Estimated by a model fitted to DFT

surrogate r2SCAN+rVV10 predicts that rock-salt LiF(100) covered by stannite Ag2ZnSnS4(001) has an ideal work of separation of 0.28 J m⁻².

surrogate r2SCAN+rVV10 predicts that P6/mmm AlB2(0001) on P4/mmm CuAu(001) has an ideal work of separation of 3.25 J m⁻².

surrogate r2SCAN+rVV10 predicts that baddeleyite-type ZrO2(111) with a K(110) overlayer (remark: this method failed a lab check: a work of adhesion's change between two substrates) has an ideal work of separation of 0.56 J m⁻².

surrogate r2SCAN+rVV10 gives orthorhombic LaCrO3(100) covered by cubic CaS(100) an ideal work of separation of 0.94 J m⁻².

surrogate r2SCAN+rVV10 predicts that cubic TiRu(110) covered by hexagonal Hf(10-10) has an ideal work of separation of 4.45 J m⁻².

surrogate r2SCAN+rVV10 gives Pm-3m Pd3Sn(100) on Cmcm SnSe(010) (remark: this method failed a lab check: work of separation) an ideal work of separation of 1.82 J m⁻².

surrogate r2SCAN+rVV10 predicts that I-42d CuAlSe2(110) on P-4m2 AlGaAs2(100) [zincblende (110)] has an ideal work of separation of 1.54 J m⁻².

surrogate r2SCAN+rVV10 predicts that tetragonal Zr2Ni(101) covered by AlB2-type YSi2(10-10) has an ideal work of separation of 3.53 J m⁻².